Surrogate-model predictions

With surrogate HSE06, we obtain for a vacant germanium site beside zinc replacing a germanium atom in germanium a binding energy (positive if they attract) (Zn_Ge(-2) + v_Ge(-1) → Zn_Ge–v_Ge(-3)) of 0.52 eV.

Calculations on a C_Y substitution paired with an extra, interstitial fluorine atom in bixbyite Y2O3 with ML-HSE06 (remark: shallow levels aren't counted) yield a transition level above valence band (-2/-4) of 5.06 eV.

Calculations on substitutional Na on the Zn site paired with Na occupying one Zn site at nearest-neighbour distance in wurtzite ZnO with ML-HSE06 yield a Fermi-level-dependent binding energy at the conduction band's bottom of -0.56 eV.

Calculations on the 0 state of the interstitial S atom in rhombohedral LaAlO3 with estimated HSE06 yield a hopping barrier for long-range diffusion of 1.33 eV.

With ML-predicted HSE06, we obtain for substitutional P on the Al sublattice paired with an Al atom at an interstitial site in alpha-Al2O3 (space group R-3c) an energy lowering upon pairing, P_Al(+2) + Al_i(+3) → P_Al–Al_i(+5) of -1.95 eV.

Calculations on the Ta-on-Zr substitution as a nearest neighbour of a single Fe atom replacing Zr in monoclinic ZrO2 with ML-predicted HSE06 (remark: shallow levels aren't counted) yield a transition level for +1/0 relative to the VBM of 1.07 eV.

With ML-estimated HSE06, we obtain for the Sb-on-Ga substitution as a nearest neighbour of a single Ga vacancy in β-Ga2O3 a binding energy in the neutral charge state of 5.41 eV.

With ML-estimated HSE06, we obtain for the nearest-neighbour configuration of Sc substituting for Si and the H_i defect in α-quartz SiO2 (remark: shallow levels aren't counted) a location of ε(+1/0) above the valence band edge of 0.52 eV.

With ML-predicted HSE06, we obtain for a nearest-neighbor pair of an oxygen interstitial and an extra, interstitial potassium atom in cubic Sc2O3 (space group Ia-3) (remark: shallow levels aren't counted) a transition level above valence band (+1/-1) of 2 eV.

With surrogate HSE06, we obtain for the N interstitial next to the In_Si substitutional defect in 4H-SiC a binding energy (positive if they attract) (between neutral defects) of 1.39 eV.

With estimated HSE06, we obtain for a vacant O site next to Mn at a site normally held by Hf in monoclinic HfO2 (remark: shallow levels aren't counted) a transition level above valence band (+2/+1) of 1.17 eV.

Calculations on the Zn_Hf substitutional defect as a nearest neighbour of Mg at a site normally held by Hf in Hf0.5Zr0.5O2 in hafnia's polar orthorhombic form, with Hf and Zr in alternate (001) planes with ML-estimated HSE06 (remark: shallow levels aren't counted) yield a 0/-1 level, VBM-referenced of 1.18 eV.